These calculated values have been blurred a little, so none is exact

approximate HSE06 gives a Zn_Al substitution beside Ge replacing an Al atom in 2H-AlN a binding energy (positive if they attract) (between neutral defects) of 4.71 eV. approximate r2SCAN predicts that interstitial bromine diffusion in HfO2 [Pca21] (polar orthorhombic, charge -1) (remark: In r2SCAN a form with the displaced host atom further from the guest, or the host further rearranged, lies up to 0.3 eV below the lowest compact form) has a migration energy (along [0 0 1]) of 1.19 eV. approximate HSE06 predicts that Pt on Si's site next to S on Si's site in diamond cubic Si [Fd-3m] has a binding energy (positive if they attract) (Pt_Si(0) + S_Si(+1) → Pt_Si–S_Si(+1)) of 1.48 eV. approximate HSE06 predicts that interstitial O directly beside Mg at a site normally held by Si in beta-Si3N4 (remark: Mg_Si–O_i(0) can rearrange into a lower defect; Mg_Si–O_i can rearrange into a lower defect) has a reaction energy gain for Mg_Si(0) + O_i(0) → Mg_Si–O_i(0) of 1.45 eV.